A fitted model's guesses for materials that may not exist (not simulated directly).

Calculations on a Zn4Cr3(101) slab [I4/mmm] with ML-DFT (r2SCAN) yield an adsorption energy of CO calculated with the r²SCAN functional of -1.66 eV.

With ML-RPBE, we obtain for a Ru9Co3Al2(001) slab [Pmm2] an OOH adsorption energy (RPBE) of 2.94 eV.

Calculations on a Pt7Ti(001) slab [Pmma] with ML-DFT (r2SCAN) yield an oxygen adsorption energy calculated with the r²SCAN functional of 1.17 eV.

Calculations on a BiRu3(110) slab [P4/mmm] with ML-DFT (r2SCAN) yield a hydrogen adsorption energy calculated with the r²SCAN functional of -0.54 eV.